Machine-learning estimates, not calculations

| compound | functional | remark | work of separation [J m⁻²] |
|---|---|---|---|
| film of Ni (111) on Si2N2O (110) | ML-r2SCAN+rVV10 | this method failed its lab check | 2.12 |
| CaZn2P2 (10-11) on a CaMoO4 (101) substrate | ML-r2SCAN+rVV10 | - | 0.67 |
| P63/mmc Tc(10-10) on P63/mmc ScTe(10-13) | ML-r2SCAN+rVV10 | - | 3.01 |
| La(001) on Li2O(111) (antifluorite structure) | ML-r2SCAN+rVV10 | this method failed a lab check: a work of adhesion's change between two substrates | 0.45 |
| CaF2 (110) on a BaB2Se6 (001) substrate | ML-r2SCAN+rVV10 | - | 0.44 |
| SrF2 (111) on a SrGa2Te4 (110) substrate | ML-r2SCAN+rVV10 | - | 0.27 |
| Pmmn TaNi3(100) on P21/c MoO2(100) | ML-r2SCAN+rVV10 | - | 2.54 |
| TbHg (111) on a Ta2Te3 (20-1) substrate | ML-r2SCAN+rVV10 | - | 1.55 |
| FePt (001) on a NbB2 (0001) substrate | ML-r2SCAN+rVV10 | - | 5.92 |
| R-3m Sb2Te2Se(0001) on I41/amd BaCu2O2(100) | ML-r2SCAN+rVV10 | - | 0.57 |
| Cu2GeTe3 (010) on a LiRhO2 (10-14) substrate | ML-r2SCAN+rVV10 | this method failed a lab check: work of separation | 0.73 |
| Ru (10-11) on a Ti3O (0001) substrate | ML-r2SCAN+rVV10 | - | 6.37 |
| SrNbO3 (010) on a NbGa3 (001) substrate | ML-r2SCAN+rVV10 | - | 2 |
| CuInO2 (01-12) on a NiPS3 (001) substrate | ML-r2SCAN+rVV10 | - | 0.48 |
| CoGe (100) on an In (110) substrate | ML-r2SCAN+rVV10 | - | 1.89 |
| NdGaO3 (110) on a WS2 (0001) substrate | ML-r2SCAN+rVV10 | - | 0.44 |